Estimates for ideal, clean interfaces

1. As2Se3(010) (P21/c)/Ca3SnO(110) (Pm-3m) stack: estimated r²SCAN+rVV10 W_sep 1.3 J/m2